Crystal	Theory	Remark	Unrelaxed work of separation [J/m2]
crystalline PbLaN₂/a-Al₂O₃ interface	ML-DFT-r2SCAN	a learned potential made the glass	1.45
W3Nb on amorphous ZrO2	ML-DFT-r2SCAN	a learned potential made the glass	3.28